Surrogate-model predictions (not calculations):

[ML-r²SCAN] Sr2Mg3Si4 [No. 12]: predicted band gap = 0.00 eV
[ML-r²SCAN] Ti23In3Co18Mo2 [No. 164]: predicted band gap = 0.00 eV